## crystalline NbRe electrode on a-HfO2
ML-DFT (r2SCAN) results
remark: a learned potential made the glass
work of adhesion Wad for rigid separation: 3.11 J m⁻²

## Cr3Ti electrode on a-SiO2
ML-DFT (r2SCAN) results
remark: a learned potential made the glass
work of adhesion Wad for rigid separation: 2.38 J m⁻²

## Be3Ir electrode on a-Al2O3
ML-DFT (r2SCAN) results
remark: a learned potential made the glass
work of adhesion Wad for rigid separation: 3.15 J m⁻²

## Pt3Fe electrode on a-SiO2
ML-DFT (r2SCAN) results
remark: a learned potential made the glass
work of adhesion Wad for rigid separation: 0.55 J m⁻²

## crystalline Zr3MoN4 electrode on a-Al2O3, with 4.5 interfacial O atoms per nm²
ML-DFT (r2SCAN) results
remark: a learned potential made the glass
work of adhesion Wad for rigid separation: 4.41 J m⁻²

## Sr3Ti electrode on a-ZrO2
ML-DFT (r2SCAN) results
remark: a learned potential made the glass
work of adhesion Wad for rigid separation: 3.38 J m⁻²

## Ca3Pb electrode on a-HfO2
ML-DFT (r2SCAN) results
remark: a learned potential made the glass
work of adhesion Wad for rigid separation: 2.74 J m⁻²

## Sn3W electrode on a-HfO2
ML-DFT (r2SCAN) results
remark: a learned potential made the glass
work of adhesion Wad for rigid separation: 0.48 J m⁻²

## largely disordered TaHf electrode on a-HfO2, with 2 interfacial O atoms per nm²
ML-DFT (r2SCAN) results
remark: a learned potential made the glass
work of adhesion Wad for rigid separation: 3.81 J m⁻²

## Pt3Sr electrode on a-ZrO2
ML-DFT (r2SCAN) results
remark: a learned potential made the glass
work of adhesion Wad for rigid separation: 2.09 J m⁻²

## NbNi electrode on a-HfSiO4
ML-DFT (r2SCAN) results
remark: a learned potential made the glass
work of adhesion Wad for rigid separation: 1.68 J m⁻²

## crystalline RuC on amorphous ZrO2 with 4.5 O/nm² between them
ML-DFT (r2SCAN) results
remark: a learned potential made the glass
work of adhesion Wad for rigid separation: 2.90 J m⁻²

## Co3Sb electrode on a-ZrO2
ML-DFT (r2SCAN) results
remark: a learned potential made the glass
work of adhesion Wad for rigid separation: 0.30 J m⁻²

## Mg3Nb electrode on a-SiO2
ML-DFT (r2SCAN) results
remark: a learned potential made the glass
work of adhesion Wad for rigid separation: 1.14 J m⁻²

## crystalline AuZr electrode on a-HfO2, with 4.5 interfacial O atoms per nm²
ML-DFT (r2SCAN) results
remark: a learned potential made the glass
work of adhesion Wad for rigid separation: 3.92 J m⁻²

## crystalline Zr3TaN4 electrode on a-Al2O3, with 2 interfacial O atoms per nm²
ML-DFT (r2SCAN) results
remark: a learned potential made the glass
work of adhesion Wad for rigid separation: 3.24 J m⁻²

## Zr3Zn on amorphous Al2O3
ML-DFT (r2SCAN) results
remark: a learned potential made the glass
work of adhesion Wad for rigid separation: 2.83 J m⁻²

## crystalline LaNbC2 electrode on a-SiO2
ML-DFT (r2SCAN) results
remark: a learned potential made the glass
work of adhesion Wad for rigid separation: 2.00 J m⁻²

## MoSc electrode on a-Al2O3, with 7 interfacial O atoms per nm²
ML-DFT (r2SCAN) results
remark: a learned potential made the glass
work of adhesion Wad for rigid separation: 2.82 J m⁻²

## W3Au electrode on a-ZrO2
ML-DFT (r2SCAN) results
remark: a learned potential made the glass
work of adhesion Wad for rigid separation: 2.00 J m⁻²

## In3W electrode on a-SiO2
ML-DFT (r2SCAN) results
remark: a learned potential made the glass
work of adhesion Wad for rigid separation: 0.06 J m⁻²

## Ta3Tc electrode on a-ZrO2
ML-DFT (r2SCAN) results
remark: a learned potential made the glass
work of adhesion Wad for rigid separation: 3.57 J m⁻²

## Ru electrode on a-SiO2
ML-DFT (r2SCAN) results
remark: a learned potential made the glass
work of adhesion Wad for rigid separation: 0.88 J m⁻²

## PdTi electrode on a-HfO2, with 4.5 interfacial O atoms per nm²
ML-DFT (r2SCAN) results
remark: a learned potential made the glass
work of adhesion Wad for rigid separation: 3.83 J m⁻²

## crystalline MgMo electrode on a-ZrO2, with 7 interfacial O atoms per nm²
ML-DFT (r2SCAN) results
remark: a learned potential made the glass
work of adhesion Wad for rigid separation: 3.37 J m⁻²

## Ir3Sr on amorphous ZrO2
ML-DFT (r2SCAN) results
remark: a learned potential made the glass
work of adhesion Wad for rigid separation: 2.34 J m⁻²

## crystalline V3MoN4 electrode on a-HfO2
ML-DFT (r2SCAN) results
remark: a learned potential made the glass
work of adhesion Wad for rigid separation: 1.84 J m⁻²

## PdPt electrode on a-HfSiO4
ML-DFT (r2SCAN) results
remark: a learned potential made the glass
work of adhesion Wad for rigid separation: 0.71 J m⁻²

## Ti3Cd on amorphous Al2O3 with 4.5 O/nm² between them
ML-DFT (r2SCAN) results
remark: a learned potential made the glass
work of adhesion Wad for rigid separation: 2.52 J m⁻²

## crystalline WOsN2 electrode on a-Al2O3
ML-DFT (r2SCAN) results
remark: a learned potential made the glass
work of adhesion Wad for rigid separation: 1.45 J m⁻²

## crystalline Ti3MoC4 on amorphous HfO2
ML-DFT (r2SCAN) results
remark: a learned potential made the glass
work of adhesion Wad for rigid separation: 1.43 J m⁻²

## CoFe electrode on a-HfO2
ML-DFT (r2SCAN) results
remark: a learned potential made the glass
work of adhesion Wad for rigid separation: 2.19 J m⁻²